Estimates for ideal, clean interfaces

| compound | method | remark | work of separation [J/m²] |
|---|---|---|---|
| R-3m Bi4Se3(0001) on Fm-3m LaSe(100) | ML-predicted r2SCAN+rVV10 | - | 0.94 |
| P4132 Mo3Al2C(110) on Pm-3m ThTe(100) | ML-predicted r2SCAN+rVV10 | - | 4.09 |
| BiOBr(001) (P4/nmm)/Ge(110) (Fd-3m) | ML-predicted r2SCAN+rVV10 | - | 0.28 |
| P-3m1 SrMg2As2(0001) on Cmcm BaZnOS(010) | ML-predicted r2SCAN+rVV10 | - | 0.54 |
| V<sub>5</sub>Si<sub>3</sub>(100) (I4/mcm)/Ba<sub>2</sub>ZnAs<sub>2</sub>(010) (Ibam) | ML-predicted r2SCAN+rVV10 | this method failed a lab check: work of separation | 1.71 |
| Pd(100) (Fm-3m)/VRh<sub>3</sub>(110) (Pm-3m) | ML-predicted r2SCAN+rVV10 | - | 4.94 |
| Pbca PdS2(001) on I-4 Cu2ZnSnS4(001) | ML-predicted r2SCAN+rVV10 | - | 0.55 |
| AlTi<sub>4</sub>N<sub>3</sub>(0001) (P6<sub>3</sub>/mmc)/GaGeTe(0001) (R-3m) | ML-predicted r2SCAN+rVV10 | this method failed a lab check: work of separation | 1.53 |
| Ni(111) (Fm-3m)/Hf<sub>3</sub>Ge<sub>2</sub>(111) (P4/mbm) | ML-predicted r2SCAN+rVV10 | - | 3.82 |
| Ir<sub>2</sub>Si(001) (Pnma)/CoSi<sub>2</sub>(111) (Fm-3m) | ML-predicted r2SCAN+rVV10 | - | 3.51 |
| Ag(110) (Fm-3m)/Cu<sub>2</sub>GeSe<sub>3</sub>(010) (Cc) | ML-predicted r2SCAN+rVV10 | this method failed a lab check: work of separation | 1.22 |
| V<sub>6</sub>Si<sub>5</sub>(011) (Ibam)/WTe<sub>2</sub>(001) (Pmn2<sub>1</sub>) | ML-predicted r2SCAN+rVV10 | - | 0.95 |
| Tc(0001) (P6<sub>3</sub>/mmc)/SbI<sub>3</sub>(0001) (R-3) | ML-predicted r2SCAN+rVV10 | this method failed a lab check: work of separation | 1.21 |
| P212121 Ag2SiO3(011) on Fm-3m BaF2(110) | ML-predicted r2SCAN+rVV10 | - | 1.03 |
| I4/mmm Gd2BiO2(001) on Fm-3m CsF(100) | ML-predicted r2SCAN+rVV10 | this method failed a lab check: work of separation | 0.73 |
| Pm-3m FeCo(110) on Fm-3m Pb(110) | ML-predicted r2SCAN+rVV10 | - | 2.05 |
| Cu<sub>2</sub>GeTe<sub>3</sub>(101) (Imm2)/Cu<sub>2</sub>SnTe<sub>3</sub>(101) (Imm2) | ML-predicted r2SCAN+rVV10 | - | 0.79 |
| CaTe(100) (Fm-3m)/RuAs<sub>2</sub>(101) (Pnnm) | ML-predicted r2SCAN+rVV10 | - | 0.83 |
| Tl(0001) (P6<sub>3</sub>/mmc)/Ti<sub>5</sub>Si<sub>3</sub>(10-11) (P6<sub>3</sub>/mcm) | ML-predicted r2SCAN+rVV10 | - | 1.81 |
| ZrTe(10-10) (P-6m2)/KNbO<sub>3</sub>(010) (Amm2) | ML-predicted r2SCAN+rVV10 | this method failed a lab check: work of separation | 0.6 |
| YAg(111) (Pm-3m)/CdSe(0001)A (P6<sub>3</sub>mc) | ML-predicted r2SCAN+rVV10 | this method failed a lab check: work of separation | 2.15 |
| K(110) on TiO2(001) (brookite structure) | ML-predicted r2SCAN+rVV10 | this method failed a lab check: a work of adhesion's change between two substrates | 1.01 |
| ZrIr<sub>3</sub>(111) (Pm-3m)/NaHF<sub>2</sub>(11-20) (R-3m) | ML-predicted r2SCAN+rVV10 | this method failed a lab check: work of separation | 0.85 |
| Pm-3m ScAl3(100) on Fm-3m Co(100) | ML-predicted r2SCAN+rVV10 | - | 4.4 |